Properties predicted by machine learning.

Within ML-r2SCAN, an amorphous SiO$_2$/HfO$_2$ gate stack with 50% Ba–50% Ra oxide dipole layer (remark: a learned potential made the glass; this method failed a lab check; the HfO2 is largely crystalline) is found to have a threshold shift of -1.271 V.

Mg on Te's site in MgSbTe2I in R-3m was studied in ML-HSE06 (remark: further charges may be stable), where its transition level above valence band (0/-1) equals 0.85 eV.

Within ML-r²SCAN+rVV10, the (0 0 1) face of tetragonal Na$_3$SbS$_4$ in P$\bar{4}$2$_1$c is found to have an ionization potential of 5.55 eV.

The (11$\bar{2}$0) face of rhombohedral Y$_2$CuSi in R3m was studied in ML-r²SCAN+rVV10, where its work function equals 3.33 eV.

Within ML-r²SCAN with HSE06's shift, Si$_{0.77}$B$_{0.12}$Ti$_{0.11}$O$_x$ glass (remark: a learned potential made the glass; this method failed a lab check) is found to have an estimated Tauc gap of 5.19 eV.

Sc incorporated on the Ga sublattice (ScGa) in tetragonal GaAlSb$_2$ in I$\bar{4}$2d was studied in ML-HSE06 (remark: further charges may be stable), where its transition level above valence band (0/-1) equals 1.28 eV.

Within ML-r²SCAN on a learned potential's paths, Cr diffusion via vacancies in alpha-Cr (path: the easiest) is found to have a migration barrier of 1.72 eV.

a Rh$_3$Zr electrode on a-ZrO$_2$ was studied in ML-r2SCAN (remark: a learned potential made the glass; this method failed a lab check), where its effective work function equals 4.37 eV.